According to ML-r²SCAN on a learned potential's paths, O migration by the vacancy mechanism in TlH2AsO4 in I-42d (charge: -2, path: the easiest) has a migration barrier of 0.44 eV.
According to ML-r²SCAN+rVV10 with HSE06 band edges, an O antisite on the F site (O_{F}) in Ge2OF4 in Cc (at the chemical potential limit most favorable to the defect) (remark: further charges may be stable) has a formation energy with the Fermi level at midgap of 0.65 eV.
At the ML-r²SCAN+rVV10 level, a Mo3As(010) slab in Pm shows a γ_surf of 2.23 J/m².
According to ML-r2SCAN meta-GGA, a Hf3Ti2Ge3(11-22) slab in P63/mcm has an electron work function of 3.88 eV.
According to ML-r2SCAN meta-GGA, Sr2CaWO6 in I4/m has an effective hole mass of 4.0 m_e.
At the ML-r²SCAN+rVV10 level, Ag(001) on NbN(001) (rock salt structure) (remark: this method failed a lab check) shows an interfacial work of separation of 1.54 J/m².
According to ML-HSE06 hybrid DFT, Y2Ag2O3Se in P1 has an estimated band gap of 1.96 eV.
According to ML-HSE06 on a learned potential's paths, V_{Ni} migration in wolframite-type NiWO4 (ion charge: 2, path: the easiest) has a migration barrier of 1.83 eV.
According to ML-r²SCAN+rVV10 with HSE06 band edges, the niobium diselenide/lead iodide monolayer junction (remark: this method failed a lab check) has an n-type Schottky barrier height of 1.51 eV.
At the ML-r2SCAN meta-GGA level, Ba3SiO5 in P-43m (remark: without LO-TO splitting) shows a highest-frequency Γ mode without LO–TO splitting of 874 1/cm.
According to ML-r2SCAN meta-GGA, Y4Ni2Zn3 in P2/m has a modulus of rigidity of 26.8 GPa.
According to ML-r²SCAN+rVV10 with HSE06 band edges, tetragonal MgAs4(100) covered by orthorhombic dimolybdenum carbide (010) (remark: this method failed a lab check) has an n-type Schottky barrier height of 0.88 eV.